Wherever a method is named below, the value is a machine-learned estimate of what it would give, not a calculation or measurement. Some random noise has been added.

The table lists the ML-hybrid DFT (HSE06) E_bind (neutral pair from neutral constituents, energy cost of separating the pair) for a vanadium atom occupying a Sc lattice site neighboring a Si atom occupying a Sc lattice site in C-type scandium sesquioxide as 0.30 eV.
Estimated Eb (isolated defects minus complex) for neutral defects for the (O(i) + Mo(i)) complex in AlAs (ML-hybrid DFT (HSE06)): 2.09 eV.
If you need the binding energy (positive if they attract) (between neutral defects) for a defect pair of a substitutional As impurity at the O site and a substitutional Na impurity at the Zn site in zinc oxide (ZnO), ML-hybrid DFT (HSE06) gives about 0.2 eV.
Modelling a H interstitial defect complexed with a Si atom occupying an As lattice site in cubic boron monoarsenide (F-43m) with ML-hybrid DFT (HSE06), one finds that the binding energy Eb (positive = bound) for neutral pair from neutral constituents is 2.25 eV.
Density functional theory with ML-hybrid DFT (HSE06) puts the E_bind for neutral pair from neutral constituents (energy released on pairing) for the Cu-vacancy pair (Cuᵢ–V_Ce) in fluorite ceric oxide at 5.0 eV.
ML-hybrid DFT (HSE06) puts the pair binding energy for neutral defects (positive means attraction) for the Cl(O)-C(i) associate in α-quartz GeO2 at 1.3 eV.
For Au in an interstitial position complexed with Li in an interstitial position in zincblende ZnSe (F-43m, no. 216), the E_bind for neutral defects (energy cost of separating the pair) expected from ML-hybrid DFT (HSE06) is about 1.83 eV.
In the case of aluminum-site tantalum paired with the tantalum interstitial in corundum (Al<sub>2</sub>O<sub>3</sub>), the E<sub>bind</sub> for neutral defects (positive means attraction) from ML-hybrid DFT (HSE06) is about 2.5 eV.
